{"compound": "rhombohedral Zr3O (10-11) on cubic gallium arsenide (110)", "method": "ML-r2SCAN+rVV10 with HSE06 band edges", "remark": "this method failed a lab check", "electron barrier height [eV]": 0.71}
{"compound": "Fm-3m Ag(111) on I4/mmm Na4OI2(001)", "method": "ML-r2SCAN+rVV10 with HSE06 band edges", "remark": "this method failed a lab check", "electron barrier height [eV]": 1.59}
{"compound": "Fm-3m Au(100) on P-4m2 InGaP2(100) [zincblende (110)]", "method": "ML-r2SCAN+rVV10 with HSE06 band edges", "remark": "this method failed a lab check", "electron barrier height [eV]": 0.98}
{"compound": "hexagonal tungsten mononitride (0001) on cubic barium stannate (100), fit 3", "method": "ML-r2SCAN+rVV10 with HSE06 band edges", "remark": "this method failed a lab check", "electron barrier height [eV]": -0.56}
{"compound": "cubic Ta3Al2C (100) on tetragonal neodymium oxytelluride (103)", "method": "ML-r2SCAN+rVV10 with HSE06 band edges", "remark": "this method failed a lab check; 4f levels left out", "electron barrier height [eV]": 0.65}
{"compound": "cubic FeNi3 (110) on cubic zinc selenide (110)", "method": "ML-r2SCAN+rVV10 with HSE06 band edges", "remark": "this method failed a lab check", "electron barrier height [eV]": 0.80}
{"compound": "fcc gold (111) on fluorite-type radium fluoride (111)", "method": "ML-r2SCAN+rVV10 with HSE06 band edges", "remark": "this method failed a lab check", "electron barrier height [eV]": 4.08}
{"compound": "hexagonal rhenium (0001) on β-Zr2N2S (0001)", "method": "ML-r2SCAN+rVV10 with HSE06 band edges", "remark": "this method failed a lab check", "electron barrier height [eV]": -0.10}
{"compound": "bcc molybdenum (110) on tetragonal InGaP2 (112) [zincblende (110)], fit 2", "method": "ML-r2SCAN+rVV10 with HSE06 band edges", "remark": "this method failed a lab check", "electron barrier height [eV]": 0.61}
{"compound": "hexagonal thulium (0001) on hexagonal tungsten disulfide (0001)", "method": "ML-r2SCAN+rVV10 with HSE06 band edges", "remark": "this method failed a lab check; 4f levels left out", "electron barrier height [eV]": 0.55}
{"compound": "trigonal zirconium ditelluride (0001) on rhombohedral sodium yttrium sulfide (0001)", "method": "ML-r2SCAN+rVV10 with HSE06 band edges", "remark": "this method failed a lab check", "electron barrier height [eV]": 2.89}
{"compound": "cubic ruthenium aluminide (110) on orthorhombic calcium titanate (010)", "method": "ML-r2SCAN+rVV10 with HSE06 band edges", "remark": "this method failed a lab check", "electron barrier height [eV]": 0.65}
{"compound": "α2-Ti3Al (0001) on rock-salt magnesium oxide (100)", "method": "ML-r2SCAN+rVV10 with HSE06 band edges", "remark": "this method failed a lab check", "electron barrier height [eV]": 2.22}
{"compound": "cubic scandium monosulfide (100) on rhombohedral yttrium oxyfluoride (0001)", "method": "ML-r2SCAN+rVV10 with HSE06 band edges", "remark": "this method failed a lab check", "electron barrier height [eV]": 1.19}
{"compound": "cubic AuZn (110) on trirutile magnesium antimonate (001), fit 2", "method": "ML-r2SCAN+rVV10 with HSE06 band edges", "remark": "this method failed a lab check", "electron barrier height [eV]": 0.64}
{"compound": "cubic hafnium nitride (100) on orthorhombic silver metagermanate (011)", "method": "ML-r2SCAN+rVV10 with HSE06 band edges", "remark": "this method failed a lab check", "electron barrier height [eV]": -0.12}
{"compound": "cubic niobium-tin (100) on orthorhombic dicalcium silicate (010)", "method": "ML-r2SCAN+rVV10 with HSE06 band edges", "remark": "this method failed a lab check", "electron barrier height [eV]": 1.44}
{"compound": "Fm-3m LaH2(111) on F-43m BN(110)", "method": "ML-r2SCAN+rVV10 with HSE06 band edges", "remark": "this method failed a lab check", "electron barrier height [eV]": 2.30}
{"compound": "orthorhombic dimolybdenum carbide (101) on rhombohedral In6WO12 (0001)", "method": "ML-r2SCAN+rVV10 with HSE06 band edges", "remark": "this method failed a lab check", "electron barrier height [eV]": 0.09}
{"compound": "C49 zirconium disilicide (010) on tetragonal tin dioxide (110)", "method": "ML-r2SCAN+rVV10 with HSE06 band edges", "remark": "this method failed a lab check", "electron barrier height [eV]": -0.45}
{"compound": "tetragonal Cr5B3 (112) on rhombohedral Bi2Te2S (0001)", "method": "ML-r2SCAN+rVV10 with HSE06 band edges", "remark": "this method failed a lab check", "electron barrier height [eV]": -0.60}
{"compound": "orthorhombic dicobalt silicide (100) on stannite Cu2CdSnTe4 (001)", "method": "ML-r2SCAN+rVV10 with HSE06 band edges", "remark": "this method failed a lab check", "electron barrier height [eV]": 0.21}
{"compound": "cubic vanadium nitride (100) on cubic lithium telluride (111)", "method": "ML-r2SCAN+rVV10 with HSE06 band edges", "remark": "this method failed a lab check", "electron barrier height [eV]": 1.77}
{"compound": "hexagonal carbon (0001) on zinc-blende aluminum antimonide (110)", "method": "ML-r2SCAN+rVV10 with HSE06 band edges", "remark": "this method failed a lab check", "electron barrier height [eV]": 0.94}